P$\bar{4}$m2 AlInAs$_{2}$(001) [zincblende (100)] deposited on I$\bar{4}$2d AgGaS$_{2}$(101)
functional: ML-r²SCAN+rVV10 with HSE06 band edges
VBO (film − the substrate): 0.91 eV

Pbcm CaNb$_{2}$O$_{4}$(010) deposited on C2/c CaSiO$_{3}$(10$\bar{1}$)
functional: ML-r²SCAN+rVV10 with HSE06 band edges
VBO (film − the substrate): 5.29 eV

Fd-3m ZnGa2O4(100) on P-43m Cu3VS4(110)
functional: ML-r²SCAN+rVV10 with HSE06 band edges
VBO (film − the substrate): -2.73 eV

P4$_{2}$/nmc ZrO$_{2}$(101) deposited on Fm$\bar{3}$m SnTe(110)
functional: ML-r²SCAN+rVV10 with HSE06 band edges
VBO (film − the substrate): -4.22 eV

P42/nmc ZrO2(100) on F-43m ZnS(110), fit 2
functional: ML-r²SCAN+rVV10 with HSE06 band edges
VBO (film − the substrate): -2.20 eV

Immm RbO(011) on I41/a CaMoO4(001)
functional: ML-r²SCAN+rVV10 with HSE06 band edges
VBO (film − the substrate): 3.84 eV

P6$_{3}$mc ZnO(10$\bar{1}$0) deposited on R$\bar{3}$m SnSb$_{2}$Te$_{4}$(0001)
functional: ML-r²SCAN+rVV10 with HSE06 band edges
VBO (film − the substrate): -1.60 eV

Pm$\bar{3}$m SrTiO$_{3}$(110) deposited on P$\bar{4}$3m Cu$_{3}$TaSe$_{4}$(110)
functional: ML-r²SCAN+rVV10 with HSE06 band edges
VBO (film − the substrate): -2.12 eV

R-3m Bi4Te3(10-11) on P4/nmm PrOCl(001)
functional: ML-r²SCAN+rVV10 with HSE06 band edges
remark: 4f levels left out
VBO (film − the substrate): 3.36 eV

F-43m CdTe(110) on Cmc21 Sr2Nb2O7(010), fit 2
functional: ML-r²SCAN+rVV10 with HSE06 band edges
VBO (film − the substrate): 2.47 eV

Fm$\bar{3}$m LiF(100) deposited on Pmn2$_{1}$ Cu$_{2}$ZnSiS$_{4}$(010)
functional: ML-r²SCAN+rVV10 with HSE06 band edges
VBO (film − the substrate): -3.86 eV

P63/mmc MgMoN2(10-12) on Fm-3m ZrO2(110)
functional: ML-r²SCAN+rVV10 with HSE06 band edges
VBO (film − the substrate): 3.55 eV

P$\bar{3}$m1 Rb$_{2}$PtC$_{2}$(10$\bar{1}$0) deposited on Pnma SrZnO$_{2}$(100)
functional: ML-r²SCAN+rVV10 with HSE06 band edges
VBO (film − the substrate): 1.66 eV

P6$_{3}$/mmc K$_{3}$P(10$\bar{1}$0) deposited on P4/nmm SnO(001)
functional: ML-r²SCAN+rVV10 with HSE06 band edges
VBO (film − the substrate): 0.14 eV

Immm CsS(011) deposited on P3$_{1}$21 BeF$_{2}$(10$\bar{1}$0)
functional: ML-r²SCAN+rVV10 with HSE06 band edges
VBO (film − the substrate): 7.04 eV

P6$_{3}$mc CdS(10$\bar{1}$0) deposited on Fd$\bar{3}$m Si(111)
functional: ML-r²SCAN+rVV10 with HSE06 band edges
VBO (film − the substrate): -1.38 eV